At the ML-r2SCAN level, non-crystalline Hf₁₃Ti₈₀Zn₇ (remark: a learned potential made the glass) shows a density ρ of 6.2 g/cm^3.

At the ML-r2SCAN+rVV10 level, Si₀.₆₇B₀.₂₂Ti₀.₁₁O₁.₈₉ glass (remark: a learned potential made the glass) shows a density ρ of 2.2 g/cm^3.

According to ML-r2SCAN+rVV10, In₁₄Si₃₁Sn₂₃Te₃₂ glass (remark: a learned potential made the glass) has a density ρ of 5.2 g/cm^3.

According to ML-r2SCAN+rVV10, Ge₅₆Ta₁₆Te₂₈ glass (remark: a learned potential made the glass) has a density ρ of 6.8 g/cm^3.

At the ML-r2SCAN+rVV10 level, Ge₃₂S₄₈Sb₂₀ glass (remark: a learned potential made the glass) shows a density ρ of 4.0 g/cm^3.

According to ML-r2SCAN+rVV10, B₀.₆₄W₀.₃₆O₂.₀₄ glass (remark: a learned potential made the glass) has a density ρ of 3.8 g/cm^3.

According to ML-r2SCAN+rVV10, Al₁₉La₂₃S₅₈ glass (remark: a learned potential made the glass) has a density ρ of 4.5 g/cm^3.

At the ML-r2SCAN level, amorphous Ca59Si22Mo19 (remark: a learned potential made the glass) shows a density ρ of 2.6 g/cm^3.

According to ML-r2SCAN+rVV10, In₀.₅₂Ge₀.₃₆Al₀.₁₂O₁.₆₈ glass (remark: a learned potential made the glass) has a density ρ of 5.6 g/cm^3.

According to ML-r2SCAN+rVV10, amorphous Ti46Nb29Si15Hf10 oxide (remark: a learned potential made the glass) has a density ρ of 4.4 g/cm^3.

At the ML-r2SCAN+rVV10 level, amorphous Al48B27Sr25 oxide (remark: a learned potential made the glass) shows a density ρ of 3.2 g/cm^3.

At the ML-r2SCAN+rVV10 level, Te₀.₈₇Ca₀.₁₃O₁.₈₇ glass (remark: a learned potential made the glass) shows a density ρ of 5.3 g/cm^3.

According to ML-r2SCAN, non-crystalline B₁₂Co₈₂Ni₆ (remark: a learned potential made the glass) has a density ρ of 8.6 g/cm^3.

At the ML-r2SCAN+rVV10 level, amorphous B45Si37Sn18 oxide (remark: a learned potential made the glass) shows a density ρ of 2.8 g/cm^3.

According to ML-r2SCAN+rVV10, In₁₉Se₅₆Te₂₅ glass (remark: a learned potential made the glass) has a density ρ of 5.3 g/cm^3.

At the ML-r2SCAN+rVV10 level, La₀.₄₉Mg₀.₃₆Si₀.₁₅O₁.₃₉₅ glass (remark: a learned potential made the glass) shows a density ρ of 5.0 g/cm^3.

At the ML-r2SCAN level, B₃₁Ni₅₄Si₁₅ glass (remark: a learned potential made the glass) shows a density ρ of 6.9 g/cm^3.

At the ML-r2SCAN+rVV10 level, amorphous Te66Ni28Ge6 oxide (remark: a learned potential made the glass) shows a density ρ of 5.4 g/cm^3.

According to ML-r2SCAN+rVV10, Zn₀.₅Ge₀.₃₅Sn₀.₁₅O₁.₅ glass (remark: a learned potential made the glass) has a density ρ of 5.3 g/cm^3.

According to ML-r2SCAN+rVV10, SiTiOxNy glass (Si:Ti = 88:12, O:N = 27:73) (remark: a learned potential made the glass) has a density ρ of 3.0 g/cm^3.

At the ML-r2SCAN+rVV10 level, Si₀.₇₄Sr₀.₂₆O₁.₇₄ glass (remark: a learned potential made the glass) shows a density ρ of 2.9 g/cm^3.

According to ML-r2SCAN+rVV10, amorphous Hf38N28Zr18Nb16 oxide (remark: a learned potential made the glass) has a density ρ of 6.4 g/cm^3.

According to ML-r2SCAN, non-crystalline Fe₉Ni₉₁ (remark: a learned potential made the glass) has a density ρ of 8.8 g/cm^3.

According to ML-r2SCAN, non-crystalline B₁₁Co₈₄Ga₅ (remark: a learned potential made the glass) has a density ρ of 8.6 g/cm^3.

According to ML-r2SCAN+rVV10, HfZrTiOxNy glass (Hf:Zr:Ti = 45:30:25, O:N = 69:31) (remark: a learned potential made the glass) has a density ρ of 7.3 g/cm^3.

According to ML-r2SCAN+rVV10, amorphous La57Hf43 oxide (remark: a learned potential made the glass) has a density ρ of 7.5 g/cm^3.

According to ML-r2SCAN+rVV10, amorphous Zr52Ge26Te22 oxide (remark: a learned potential made the glass) has a density ρ of 5.1 g/cm^3.

According to ML-r2SCAN+rVV10, S₂₂Sb₃₈Se₂₄Te₁₆ glass (remark: a learned potential made the glass) has a density ρ of 5.0 g/cm^3.

According to ML-r2SCAN+rVV10, amorphous Sc42Ta34Hf24 oxide (remark: a learned potential made the glass) has a density ρ of 7.0 g/cm^3.

According to ML-r2SCAN+rVV10, Ge₂₂In₂₇Se₅₁ glass (remark: a learned potential made the glass) has a density ρ of 5.3 g/cm^3.

According to ML-r2SCAN+rVV10, B₈Ga₂₃Se₆₉ glass (remark: a learned potential made the glass) has a density ρ of 4.3 g/cm^3.

According to ML-r2SCAN+rVV10, Ge₀.₈W₀.₁₄Al₀.₀₆O₂.₁₁ glass (remark: a learned potential made the glass) has a density ρ of 3.9 g/cm^3.